Approximate values from a learned model for real and hypothetical materials:

With ML-DFT-HSE06, we obtain for a tin monovacancy (V_Sn) in SnGe3O8 (space group Immm) (remark: further charges may be stable) a transition level ε(+/0) measured from the VBM of 1.2 eV.
Calculations on zirconium at the terbium position (Zr_Tb) in Tb3ONSe2 (space group C2/m) with ML-DFT-HSE06 (remark: further charges may be stable; 4f levels left out) yield a transition level ε(+/0) measured from the VBM of 2.8 eV.